Machine-learning estimates, not calculations

Within surrogate r2SCAN+rVV10, Fd-3m LaRh2(111) on Fd-3m ZrMo2(111) is found to have an ideal work of separation of 4.7 J m⁻².